## Ba2CaPd3O6 (space group Pnma)
ML-r²SCAN results
high-frequency dielectric constant ε∞: 5.5

## tungsten dichloride dioxide (WO2Cl2) (space group Cc), (010) face
ML-r²SCAN results
ionization potential: 8.1 eV

## AlAs0.875P0.125/Al0.125Ga0.875P on GaAs0.125P0.875(001)
ML-HSE06 with spin–orbit coupling results
remark: this method failed a lab check
barrier height for holes going from AlAs0.875P0.125 to Al0.125Ga0.875P: 0.1 eV

## MnIr2Te2Se2 (space group Cmmm)
ML-r²SCAN results
remark: without LO-TO splitting
maximum zone-center phonon frequency (no LO-TO splitting): 231 cm⁻¹

## ErCuS2 (space group Pnma), H in an interstitial position (H_i), in the growth that favours it most
ML-r2SCAN with HSE06 band edges results
remark: further charges may be stable
defect formation energy at mid-gap: 1.8 eV

## ZrC(100) grown on InP(111)B
ML-r2SCAN+rVV10 results
remark: this method failed a lab check
work per unit area to separate the interface into two free surfaces: 1.5 J/m²

## amorphous Ta0.41Zr0.35B0.24O2.085
ML-r2SCAN+rVV10 results
remark: a learned potential made the glass
E: 94 GPa

## Zr-terminated ZrB2(0001) (aluminium diboride type)/Cd(0001) interface
ML-r2SCAN+rVV10 results
remark: this method failed a lab check
reversible work per unit area to separate the interface into two free surfaces: 2.8 J/m²

## BaTi0.25Hf0.75O3/NaSb0.5Nb0.5O3 heterojunction, strained to Sr0.5Pb0.5ZrO3 (001)
an ML model of a dielectric-dependent hybrid with spin–orbit coupling results
remark: this method failed a lab check
barrier height for holes going from BaHf0.75Ti0.25O3 to NaNb0.5Sb0.5O3: 0.0 eV

## PtZn (space group P4/mmm)
ML-r²SCAN results
resistivity ρ at 300 K: 3.3 μΩ-cm

## P2NiGeO5 (space group C2/m)
ML-r2SCAN+U, with HSE06's ε∞ results
total (electronic + ionic) dielectric constant: 9

## YScO3/Y0.5Bi0.5Al0.25Sc0.75O3 heterojunction, strained to NdGaO3 (001)
an ML model of a dielectric-dependent hybrid with spin–orbit coupling results
remark: this method failed a lab check
barrier height for holes going from YScO3 to Y0.5Bi0.5Al0.25Sc0.75O3: -1.0 eV

## ordered BaTe0.5Se0.5 (space group R3m)
ML-HSEsol results
formation energy per atom: -2.1 eV per atom

## Al-terminated AlB2(0001) (aluminium diboride type)/RuAl(110) interface
ML-r2SCAN+rVV10 results
remark: this method failed a lab check
reversible work per unit area to separate the interface into two free surfaces: 3.8 J/m²

## In6Se7 (space group P21/m), F-on-Se substitution (F_Se)
ML-HSE06 results
remark: further charges may be stable
trap level Et − Ev (0/+): 0.3 eV

## ordered Zr2Sn0.5Si0.5(310) slab (space group P4/mcc)
ML-r²SCAN results
surface formation energy: 1.9 J/m²

## amorphous Fe59Co22B13Ta6
ML-r²SCAN results
remark: a learned potential made the glass
formation energy: 0.0 eV per atom

## SnSbO2Cl (space group Cmcm), Sn antisite on the Sb site (Sn_Sb), in the growth that favours it most
ML-r2SCAN with HSE06 band edges results
remark: further charges may be stable
defect formation energy at mid-gap: 0.4 eV

## Sr5La10SbAs2Ru6 (space group P-3m1)
ML-r²SCAN results
Drude plasma energy ħΩ_p: 1.9 eV

## C18H11F (space group P21), (100) surface
ML-r²SCAN results
surface formation energy: 0.0 J/m²

## amorphous Si60Ta40 oxide
ML-HSE06 results
remark: a learned potential made the glass
predicted E_gap (incl. tail states): 5.2 eV

## Ga0.3125Al0.6875Sb/Ga0.5625Al0.4375Sb heterojunction, strained to In0.8125Al0.1875As (001)
ML-HSE06 with spin–orbit coupling results
remark: this method failed a lab check
barrier height for holes going from Al0.6875Ga0.3125Sb to Al0.4375Ga0.5625Sb: -0.1 eV

## Mg9Te2Se6S (space group P-1), Li-on-Mg substitution (Li_Mg)
ML-HSE06 results
remark: further charges may be stable
trap level Et − Ev (−/0): 0.2 eV

## In4Bi5 (space group C2/m), neutral missing Bi atom (v_Bi), Bi-rich
ML-r2SCAN+rVV10 results
formation energy E_f: 0.4 eV

## Y8Pt2Bi (space group Cmme)
ML-r²SCAN results
formation energy per atom: -0.7 eV per atom

## BeZnSnGeSb4 (space group I-42d), Ge antisite on the Sb site (Ge_Sb), in the growth that favours it most
ML-r2SCAN with HSE06 band edges results
remark: further charges may be stable
defect formation energy at mid-gap: 0.4 eV

## CaRh4Ni (space group F-43m)
ML-r²SCAN results
predicted band-gap energy: 0.0 eV

## Na5Al2Ag5S8 (space group P2/c)
ML-HSE06, on the structure from r2SCAN+rVV10 results
ε∞ (HSE06): 4.7

## RbBa2USe5 (space group Immm)
ML-r2SCAN+rVV10 and PBEsol+U results
high-frequency dielectric constant ε∞: 6.8

## K6PdI4(10-11) slab (space group R-3c)
ML-r2SCAN+rVV10 results
surface formation energy: 0.2 J/m²

## AgCu2VSe4 (space group P-1), neutral Se vacancy, Se-rich
ML-r2SCAN+rVV10 results
formation energy E_f: 2.6 eV

## Al with Y in solid solution (650 K)
ML-r²SCAN results
segregation free energy at grain boundaries (ΔF_seg): -0.9 eV